ML estimates for known or invented materials:

Crystal  Space group  Method  Result
SrNiF4  Cmc21, orthorhombic  ML-r2SCAN, quasi-harmonic to first order  direction-averaged linear expansion coefficient αL(300 K) computed with the r2SCAN functional 18.1 ppm/K
Ta4P6C12S  I-43m, cubic  ML-r2SCAN, quasi-harmonic to first order  direction-averaged linear expansion coefficient αL(300 K) computed with the r2SCAN functional 2.8 ppm/K
LaYNi2Si2  P-3m1, trigonal  ML-r2SCAN, quasi-harmonic to first order  direction-averaged linear expansion coefficient αL(300 K) computed with the r2SCAN functional 10.1 ppm/K
zinc carbodiimide  R-3m, rhombohedral  ML-r2SCAN, quasi-harmonic to first order  direction-averaged linear expansion coefficient αL(300 K) computed with the r2SCAN functional 13.3 ppm/K
Mn2Pt21B6  Fm-3m, cubic  ML-r2SCAN  average linear thermal expansion coefficient at 300 K 9.1 ppm/K
Zr6Sc3Ta2C10  P4/m, tetragonal  ML-r2SCAN, quasi-harmonic to first order  direction-averaged linear expansion coefficient αL(300 K) computed with the r2SCAN functional 6.1 ppm/K
YCoRh2C  P4/mmm, tetragonal  ML-r2SCAN, quasi-harmonic to first order  direction-averaged linear expansion coefficient αL(300 K) computed with the r2SCAN functional 8.8 ppm/K
Mg6Zn3Ge2Se5S6  P-1  ML-r2SCAN+rVV10, quasi-harmonic to first order  direction-averaged linear expansion coefficient αL(300 K) computed with the r2SCAN functional 9.7 ppm/K
RbNa2Ga3O6  R-3m, rhombohedral  ML-r2SCAN, quasi-harmonic to first order  direction-averaged linear expansion coefficient αL(300 K) computed with the r2SCAN functional 13.5 ppm/K
Sc2Si  Pnma, orthorhombic  ML-r2SCAN, quasi-harmonic to first order  direction-averaged linear expansion coefficient αL(300 K) computed with the r2SCAN functional 10.1 ppm/K
La18Sn3Bi2P  C2/m, monoclinic  ML-r2SCAN+rVV10  average linear thermal expansion coefficient at 300 K 11.2 ppm/K
trititanium aluminide  Pm-3m, cubic  ML-r2SCAN  average linear thermal expansion coefficient at 300 K 8.2 ppm/K
Sc7ZrW4N16  P-1  ML-r2SCAN, quasi-harmonic to first order  direction-averaged linear expansion coefficient αL(300 K) computed with the r2SCAN functional 5.3 ppm/K
HgZn7(O2)8  Pccm, orthorhombic  ML-r2SCAN, quasi-harmonic to first order  direction-averaged linear expansion coefficient αL(300 K) computed with the r2SCAN functional 10.0 ppm/K
BaVSe4  Pc  ML-r2SCAN+rVV10  average linear thermal expansion coefficient at 300 K 16.4 ppm/K
titanium mononitride  P-6m2, hexagonal  ML-r2SCAN  average linear thermal expansion coefficient at 300 K 6.2 ppm/K
TiIrCu  Cmcm, orthorhombic  ML-r2SCAN  average linear thermal expansion coefficient at 300 K 9.0 ppm/K
La6Co21Sn2W3  P-1  ML-r2SCAN  average linear thermal expansion coefficient at 300 K 11.3 ppm/K
Ac3Se4  I-43d, cubic  ML-r2SCAN+rVV10  average linear thermal expansion coefficient at 300 K 16.5 ppm/K
Fe9Co4  I4/m, tetragonal  ML-r2SCAN, quasi-harmonic to first order  direction-averaged linear expansion coefficient αL(300 K) computed with the r2SCAN functional 9.3 ppm/K
MoNi5Rh6  Cmmm, orthorhombic  ML-r2SCAN, quasi-harmonic to first order  direction-averaged linear expansion coefficient αL(300 K) computed with the r2SCAN functional 10.0 ppm/K
Ta3Al2P  P4132, cubic  ML-r2SCAN, quasi-harmonic to first order  direction-averaged linear expansion coefficient αL(300 K) computed with the r2SCAN functional 7.1 ppm/K
Zr2CoSi  Amm2  ML-r2SCAN, quasi-harmonic to first order  direction-averaged linear expansion coefficient αL(300 K) computed with the r2SCAN functional 8.2 ppm/K
Hf4C3Bi2  R-3m, rhombohedral  ML-r2SCAN, quasi-harmonic to first order  direction-averaged linear expansion coefficient αL(300 K) computed with the r2SCAN functional 8.8 ppm/K
Ba2RhCuSb2  P-6m2, hexagonal  ML-r2SCAN  average linear thermal expansion coefficient at 300 K 13.5 ppm/K
HfAsS  Immm, orthorhombic  ML-r2SCAN+rVV10, quasi-harmonic to first order  direction-averaged linear expansion coefficient αL(300 K) computed with the r2SCAN functional 8.7 ppm/K
ThYAu2InSn  P-31c, trigonal  ML-r2SCAN, quasi-harmonic to first order  direction-averaged linear expansion coefficient αL(300 K) computed with the r2SCAN functional 11.3 ppm/K
Ti16Si7Sn7Ge2  R-3m  ML-r2SCAN, quasi-harmonic to first order  direction-averaged linear expansion coefficient αL(300 K) computed with the r2SCAN functional 10.1 ppm/K
Ca4La2Bi6O19  C2/c, monoclinic  ML-r2SCAN  average linear thermal expansion coefficient at 300 K 9.8 ppm/K
CaInCuOs2  Pmm2, orthorhombic  ML-r2SCAN  average linear thermal expansion coefficient at 300 K 9.6 ppm/K
CoZn3  Pm-3m, cubic  ML-r2SCAN  average linear thermal expansion coefficient at 300 K 17.2 ppm/K
In5C3  Pma2, orthorhombic  ML-r2SCAN  average linear thermal expansion coefficient at 300 K 13.3 ppm/K